Estimates for ideal, clean interfaces

Within estimated r2SCAN+rVV10, Pd(111) (Fm3̄m) grown on PtF₄(010) (Fdd2) (remark: this method failed a lab check: work of separation) is found to have a work per unit area to separate the interface into two free surfaces of 1.41 J m⁻². Within estimated r2SCAN+rVV10, NbAu₂(101̄0) (P6/mmm) grown on TiB₂(0001) (P6/mmm) is found to have a work per unit area to separate the interface into two free surfaces of 6.12 J m⁻². MgAg(100) (Pm3̄m) grown on InTe(100) (Fm3̄m) was studied in estimated r2SCAN+rVV10, where its work per unit area to separate the interface into two free surfaces equals 1.18 J m⁻². Within estimated r2SCAN+rVV10, Au(110) (Fm3̄m) grown on VN(100) (Fm3̄m) is found to have a work per unit area to separate the interface into two free surfaces of 1.46 J m⁻². BaNb₄O₆(100) (P4/mmm) grown on Nb₃Au(100) (Pm3̄n) was studied in estimated r2SCAN+rVV10, where its work per unit area to separate the interface into two free surfaces equals 3.12 J m⁻². Within estimated r2SCAN+rVV10, SrCuAs(0001) (P6₃/mmc) grown on SrCl₂(111) (Fm3̄m) is found to have a work per unit area to separate the interface into two free surfaces of 0.32 J m⁻². Within estimated r2SCAN+rVV10, TaAs(001) (I4₁md) grown on HfSi(210) (Pnma) is found to have a work per unit area to separate the interface into two free surfaces of 3.64 J m⁻². TiAl₃(101) (I4/mmm) grown on TaAs(001) (I4₁md) was studied in estimated r2SCAN+rVV10, where its work per unit area to separate the interface into two free surfaces equals 4.42 J m⁻². Fd-3m LaMg2(111) on P63/mmc NiSb(10-10) was studied in estimated r2SCAN+rVV10, where its work per unit area to separate the interface into two free surfaces equals 2.32 J m⁻². the Pb(111)/PbF₂(111) interface was studied in estimated r2SCAN+rVV10 (remark: this method failed a lab check: a work of adhesion's change between two substrates), where its reversible work per unit area to separate the interface into two free surfaces equals 0.41 J m⁻². SrPd₅(101̄0) (P6/mmm) grown on ZnS(101̄0) (P6₃mc) [4H polytype] was studied in estimated r2SCAN+rVV10 (remark: this method failed a lab check: work of separation), where its work per unit area to separate the interface into two free surfaces equals 1.49 J m⁻². GaAs(110) (F4̄3m) grown on GaP(100) (F4̄3m) was studied in estimated r2SCAN+rVV10, where its work per unit area to separate the interface into two free surfaces equals 0.84 J m⁻². Within estimated r2SCAN+rVV10, LuIr₂(100) (Fd3̄m) grown on Xe(110) (Fm3̄m) (remark: this method failed a lab check: work of separation) is found to have a work per unit area to separate the interface into two free surfaces of 0.27 J m⁻². Within estimated r2SCAN+rVV10, PdSb₂(100) (Pa3̄) grown on CuTe(001) (Pmmn) is found to have a work per unit area to separate the interface into two free surfaces of 0.36 J m⁻². Within estimated r2SCAN+rVV10, Nb₃B₄(001) (Immm) grown on RaF₂(111) (Fm3̄m) (remark: this method failed a lab check: work of separation) is found to have a work per unit area to separate the interface into two free surfaces of 0.81 J m⁻². Within estimated r2SCAN+rVV10, Cu₃Ge(100) (Pmmn) grown on WSi₂(110) (I4/mmm) is found to have a work per unit area to separate the interface into two free surfaces of 3.08 J m⁻². Cu(111) (Fm3̄m) grown on BaAu₂O₄(110) (I4₁/a) was studied in estimated r2SCAN+rVV10 (remark: this method failed a lab check: work of separation), where its work per unit area to separate the interface into two free surfaces equals 1.99 J m⁻². Within estimated r2SCAN+rVV10, Ru(0001) (P6₃/mmc) grown on Li₃PO₄(100) (Pnma) (remark: this method failed a lab check: work of separation) is found to have a work per unit area to separate the interface into two free surfaces of 0.64 J m⁻². Within estimated r2SCAN+rVV10, the Al(111)/Ti-terminated Ti₂AlC(0001) interface (remark: this method has passed no lab check, and failed one on pairs that react) is found to have a reversible work per unit area to separate the interface into two free surfaces of 3.74 J m⁻². Within estimated r2SCAN+rVV10, AlTi₄N₃(0001) (P6₃/mmc) grown on PtP₂(100) (Pa3̄) (remark: this method failed a lab check: work of separation) is found to have a work per unit area to separate the interface into two free surfaces of 4.5 J m⁻². Within estimated r2SCAN+rVV10, YSi₂(103) (I4₁/amd) grown on Ge(110) (Fd3̄m) (remark: this method failed a lab check: work of separation) is found to have a work per unit area to separate the interface into two free surfaces of 1.54 J m⁻². Within estimated r2SCAN+rVV10, PtSn(101̄0) (P6₃/mmc) grown on Nb₂Se₉(001) (P1̄) (remark: this method failed a lab check: work of separation) is found to have a work per unit area to separate the interface into two free surfaces of 0.51 J m⁻². Within estimated r2SCAN+rVV10, ScAl₃N₄(010) (Cm) [wurtzite (11-20)] grown on MgNb₂O₆(100) (Pbcn) is found to have a work per unit area to separate the interface into two free surfaces of 1.78 J m⁻². Within estimated r2SCAN+rVV10, Fe₃Al₂Si₄(001) (Cmcm) grown on NbGa₃(101) (I4/mmm) is found to have a work per unit area to separate the interface into two free surfaces of 3.21 J m⁻².